Approximate values from a learned model for possibly hypothetical materials (not first-principles results):

We ran ML-r2SCAN+rVV10 on fcc Ag(110) covered by tetragonal SrNb$_{4}$O$_{6}$(001), lattice match 4 (remark: this method failed a lab check) and found that its work of separation is 1.16 J/m².
When orthorhombic SrCaSn(001) covered by hexagonal BaAg$_{5}$(0001) is calculated with ML-r2SCAN+rVV10 (remark: this method failed a lab check), the work of separation is 1.34 J/m².
When P4mm PbTiO3(100) on C2/m AlNbO4(001) is calculated with ML-r2SCAN+rVV10 (remark: this method failed a lab check), the work of separation is 1.44 J/m².
When WC-type MoP(10$\bar{1}$1) covered by cubic Ir(111) is calculated with ML-r2SCAN+rVV10 (remark: this method failed a lab check), the work of separation is 4.65 J/m².
When cubic RbCl(110) covered by cubic FeRh(100), lattice match 4 is calculated with ML-r2SCAN+rVV10 (remark: this method failed a lab check), the work of separation is 0.61 J/m².
When cubic BaSnO$_{3}$(110) covered by rhombohedral LaCuO$_{3}$(01$\bar{1}$2) is calculated with ML-r2SCAN+rVV10 (remark: this method failed a lab check), the work of separation is 2.58 J/m².
We ran ML-r2SCAN+rVV10 on tetragonal TeO$_{2}$(110) covered by cubic Fe$_{4}$N(100) (remark: this method failed a lab check) and found that its work of separation is 2.51 J/m².
We ran ML-r2SCAN+rVV10 on rock-salt MgO(100) covered by hexagonal La$_{10}$Si$_{8}$O$_{3}$(10$\bar{1}$0) (remark: this method failed a lab check) and found that its work of separation is 0.72 J/m².
When monoclinic Nb$_{2}$O$_{5}$(001) covered by cubic C(100) is calculated with ML-r2SCAN+rVV10 (remark: this method failed a lab check), the work of separation is 2.11 J/m².
When cubic ZnFe$_{2}$O$_{4}$(100) covered by rock-salt LiF(100) is calculated with ML-r2SCAN+rVV10 (remark: this method failed a lab check), the work of separation is 0.68 J/m².
We ran ML-r2SCAN+rVV10 on monoclinic B$_{4}$C(010) covered by cubic Fe(100) (remark: this method failed a lab check) and found that its work of separation is 4.04 J/m².
When hexagonal Mg(10$\bar{1}$0) covered by tetragonal SmSF(001) is calculated with ML-r2SCAN+rVV10 (remark: this method failed a lab check), the work of separation is 0.92 J/m².
When P63/mmc C(0001) on Pm-3m HoTl(110) is calculated with ML-r2SCAN+rVV10 (remark: this method failed a lab check), the work of separation is 0.61 J/m².
We ran ML-r2SCAN+rVV10 on monoclinic Nb$_{2}$O$_{5}$(001) covered by cubic SrHg(110) (remark: this method failed a lab check) and found that its work of separation is 1.51 J/m².
When cubic C(111) covered by trigonal La$_{2}$O$_{3}$(01$\bar{1}$1) is calculated with ML-r2SCAN+rVV10 (remark: this method failed a lab check), the work of separation is 2.56 J/m².
We ran ML-r2SCAN+rVV10 on cubic Sc$_{4}$C$_{3}$(110) covered by cubic LaRh$_{2}$(110) (remark: this method failed a lab check) and found that its work of separation is 3.42 J/m².
When cubic VN(100) covered by rhombohedral SrSn$_{2}$As$_{2}$(0001) is calculated with ML-r2SCAN+rVV10 (remark: this method failed a lab check), the work of separation is 0.60 J/m².
We ran ML-r2SCAN+rVV10 on Ibam SiS2(010) on I4/mmm Rb2CaH4(001) (remark: this method failed a lab check) and found that its work of separation is 0.14 J/m².
When orthorhombic LaGaO$_{3}$(100) covered by B2 TbMg(110) is calculated with ML-r2SCAN+rVV10 (remark: this method failed a lab check), the work of separation is 2.68 J/m².
We ran ML-r2SCAN+rVV10 on bcc Cr(111) covered by cubic YB$_{12}$(111) (remark: this method failed a lab check) and found that its work of separation is 5.13 J/m².
When tetragonal HfH$_{2}$(101) covered by tetragonal NbTe$_{4}$(100) is calculated with ML-r2SCAN+rVV10 (remark: this method failed a lab check), the work of separation is 1.18 J/m².
We ran ML-r2SCAN+rVV10 on R32 Ni3Se2(10-11) on C2/m Ga2O3(100) (remark: this method failed a lab check) and found that its work of separation is 0.45 J/m².
We ran ML-r2SCAN+rVV10 on AgLuO$_{2}$(11$\bar{2}$0) [P6$_{3}$/mmc] covered by cubic ZnS(110) (remark: this method failed a lab check) and found that its work of separation is 0.92 J/m².
When P-3m1 Sb2Te(0001) on Fm-3m LiF(100), fit 2 is calculated with ML-r2SCAN+rVV10 (remark: this method failed a lab check), the work of separation is 0.21 J/m².